Q: What does ML-r²SCAN+rVV10 with HSE06 band edges give for the ZrRh3(110) (Pm-3m)/KF(100) (Fm-3m) interface (remark: this method failed a lab check)?
A: The φBn is 1.69 eV.

Q: What does ML-r²SCAN+rVV10 with HSE06 band edges give for the Li(100) (Im-3m)/Se(10-10) (P3_121) interface (remark: this method failed a lab check)?
A: The φBn is 0.87 eV.

Q: What does ML-r²SCAN+rVV10 with HSE06 band edges give for the NbN(100) (Fm-3m)/Mg4Nb2O9(0001) (P-3c1) interface (remark: this method failed a lab check)?
A: The φBn is 0.89 eV.

Task: estimate the ML-r²SCAN+rVV10 with HSE06 band edges result for the MoC(10-10) (P-6m2)/Ca3PN(110) (Pm-3m) interface (remark: this method failed a lab check).
Answer: φBn 1.61 eV

Q: What does ML-r²SCAN+rVV10 with HSE06 band edges give for the PtAl(111) (P2_13)/Li3Sb(110) (Fm-3m) interface, coincidence cell 3 (remark: this method failed a lab check)?
A: The φBn is 0.74 eV.

Task: estimate the ML-r²SCAN+rVV10 with HSE06 band edges result for the Pd(100) (Fm-3m)/YCuS2(100) (Pnma) interface, coincidence cell 2 (remark: this method failed a lab check).
Answer: φBn 1.17 eV

Task: estimate the ML-r²SCAN+rVV10 with HSE06 band edges result for P63/mmc Hf2S(0001) on Pbam Ca2SnO4(010) (remark: this method failed a lab check).
Answer: φBn 0.45 eV

Task: estimate the ML-r²SCAN+rVV10 with HSE06 band edges result for I4/mmm Gd2BiO2(103) on P42/mnm ZnF2(110) (remark: this method failed a lab check; 4f levels left out).
Answer: φBn 0.72 eV

Q: What does ML-r²SCAN+rVV10 with HSE06 band edges give for the Mn5Ge3(0001) (P6_3/mcm)/RbDyO2(0001) (R-3m) interface (remark: this method failed a lab check; 4f levels left out)?
A: The φBn is 3.15 eV.

Q: What does ML-r²SCAN+rVV10 with HSE06 band edges give for the CaTi2O4(001) (Cmcm)/Al2O3(100) (C2/m) interface (remark: this method failed a lab check)?
A: The φBn is 1.58 eV.

Q: What does ML-r²SCAN+rVV10 with HSE06 band edges give for Pm-3m AuZn(110) on I-42d CdSnP2(110), fit 2 (remark: this method failed a lab check)?
A: The φBn is 0.28 eV.

Task: estimate the ML-r²SCAN+rVV10 with HSE06 band edges result for the InTe(100) (Fm-3m)/SnO2(100) (P4_2/mnm) interface (remark: this method failed a lab check).
Answer: φBn -0.42 eV

Q: What does ML-r²SCAN+rVV10 with HSE06 band edges give for the LaGa2(10-12) (P6/mmm)/La2SiO5(010) (P2_1/c) interface (remark: this method failed a lab check)?
A: The φBn is 1.62 eV.

Q: What does ML-r²SCAN+rVV10 with HSE06 band edges give for the PdCoO2(01-12) (R-3m)/GeTe(110) (Fm-3m) interface (remark: this method failed a lab check)?
A: The φBn is 0.31 eV.

Q: What does ML-r²SCAN+rVV10 with HSE06 band edges give for the Ag(110) (Fm-3m)/K2S3(100) (Cmc2_1) interface, coincidence cell 2 (remark: this method failed a lab check)?
A: The φBn is 0.94 eV.

Q: What does ML-r²SCAN+rVV10 with HSE06 band edges give for the MoSi2(001) (I4/mmm)/BN(0001) (P6_3/mmc) interface (remark: this method failed a lab check)?
A: The φBn is 3.26 eV.